# Properties predicted by machine learning for real and hypothetical materials (not calculations)

Calculations on the (130) surface of KMgInS3 (Cmcm) (from the bulk band edges) with ML-DFT (r2SCAN) yield a valence band maximum below the vacuum level of 5.40 eV.